CaCdZn<sub>2</sub>Te<sub>4</sub> (calcium cadmium zinc telluride) in I-42m
functional: ML-r2SCAN+rVV10 and r2SCAN
maximum clamped-film piezoelectric constant e<sub>31</sub>,f: 0.18 C m⁻²